# ML estimates for real and hypothetical materials

We ran ML-r2SCAN+rVV10 on P4/mmm K2PtCl4(001) on Pm-3m RuAl(100) and found that its closest atomic contact across the interface is 2.49 angstrom.

When P3121 AlPO4(10-10) on R-3c Al2O3(01-12), fit 2 is calculated with ML-r2SCAN+rVV10, the closest atomic contact across the interface is 1.78 angstrom.

We ran ML-r2SCAN+rVV10 on tetragonal CsAuCl3(100) on a rock-salt MgO(100) substrate and found that its closest atomic contact across the interface is 2.75 angstrom.

We ran ML-r2SCAN+rVV10 on trigonal BaZnO2(0001) on a monoclinic LaNbO4(010) substrate and found that its closest atomic contact across the interface is 2.10 angstrom.